ML-HSE06 with spin–orbit coupling predicts that the junction between InxGa1−xAs (x = 0.5) and Al0.1875Ga0.8125As0.5625P0.4375, coherently strained to (001)-oriented Si0.3125Ge0.6875 (remark: this method failed a lab check) has a conduction band step from In0.5Ga0.5As to Al0.1875Ga0.8125As0.5625P0.4375 of 0.61 eV.
ML-r2SCAN+rVV10 with HSE06 band edges predicts that rhombohedral RbLuSe2(0001) with a fcc Pt(100) overlayer (remark: this method failed a lab check) has an n-type SBH of 2.64 eV.
ML-DFT-HSE06 gives LaYTi2O6 [Pmc21] a high-frequency relative permittivity of 4.94.
ML-r2SCAN+rVV10 predicts that amorphous Si89Ca11 oxynitride with 43% N (remark: a learned potential made the glass) has an energy of formation of -2.12 eV atom⁻¹.
ML-r2SCAN+D4 predicts that a (2-1-12) slab of trigonal S3 Ti1 Zr1 [#163] has a surface energy γ of 0.75 J/m^2.
ML-DFT-r2SCAN predicts that AcNiSi [P213] has a B_0 of 91 GPa.
ML-DFT-r2SCAN predicts that S at infinite dilution in beta-W has an impurity solution energy relative to its pure element of 2.31 eV.
ML-r2SCAN+U gives rhombohedral Cu3 K1 Mn4 O6 [#148] (remark: without LO-TO splitting) an ω_max(Γ) of 635 1/cm.
ML-DFT-r2SCAN predicts that monoclinic In1 Pt4 Sn1 [#8] has an estimated electronic band gap of 0.00 eV.
ML-DFT-r2SCAN predicts that a stack with a mixed oxide of boron (50%) and magnesium (50%) between amorphous SiO2 and amorphous HfO2 (remark: a learned potential made the glass; this method failed a lab check; the HfO2 is largely crystalline) has a threshold voltage shift ΔV_th of -0.281 V.
ML-DFT-r2SCAN gives tetragonal Ba1 F1 O2 Sc1 [#123] a formation energy from the elements of -3.73 eV atom⁻¹.
ML-r2SCAN with HSE06 band edges gives the Ta5Sb4/Si(111) metal-semiconductor junction, with S segregation (remark: this method failed a lab check) an n-type SBH of 0.42 eV.